SrTiAg (Pbcm)
functional: ML-DFT-r2SCAN
E_form: 0.01 eV atom⁻¹

GaAgTeS (Cc), 300 K
functional: ML-r2SCAN+rVV10
isotopically pure κph: 0.90 W m⁻¹ K⁻¹

Cu7PbS8O32 (P1)
functional: ML-r2SCAN+U
modulus of elasticity in shear: 23.2 GPa

CaSi on ZnO(0001)
functional: ML-r2SCAN with HSE06 band edges
remark: this method failed a lab check
n-SBH: -0.77 eV

Cd2SnSiP4 (I-4)
functional: ML-DFT-r2SCAN
ion-clamped dielectric constant: 9.9

ZnSbF7 (P4_2/nmc)
functional: ML-DFT-HSE06
ion-clamped dielectric constant: 2.10

Hf5Si3/Si (100) contact, with P segregation
functional: ML-DFT-r2SCAN
interface energy per unit area: 0.80 J m⁻²

Si7Se12S2 (C2)
functional: ML-DFT-r2SCAN
isotopically pure average lattice thermal conductivity at 300 K (r2SCAN, BTE): 1.82 W m⁻¹ K⁻¹

AuIrS2 (P2/c)
functional: ML-DFT-r2SCAN
r2SCAN high-frequency relative permittivity: 13.0

AlN (P6_3mc), Li interstitial defect (Li_i)
functional: an ML model of the study of a defect (r2SCAN, against HSE06's band edges)
remark: further charges may be stable
formation energy of the defect with the Fermi level at mid-gap, under growth conditions that favour it: 0.58 eV

Hf0.62Sr0.27Al0.11O1.675 glass
functional: ML-DFT-r2SCAN
remark: a learned potential made the glass
zero-frequency dielectric constant: 15.6

Th3Ce3O11 (Pm)
functional: ML-r2SCAN+U
modulus of elasticity in shear: 66 GPa

Zr21Y6B26 (P-6m2)
functional: ML-DFT-PBEsol
predicted VBM–CBM gap: 0.00 eV

Mg4Te3O (P-43m), Te self-interstitial (Te_i), at the chemical potential limit most favorable to the defect
functional: ML-r2SCAN+rVV10 with HSE06 band edges
remark: further charges may be stable
defect formation energy with EF halfway between the VBM and CBM: 1.81 eV

AlFe3Si(0001) slab (R-3m)
functional: ML-DFT-r2SCAN
E_surf: 1.91 J m⁻²

Mn5Na4O12 (C2)
functional: ML-DFT-HSE06
predicted VBM–CBM gap: 3.23 eV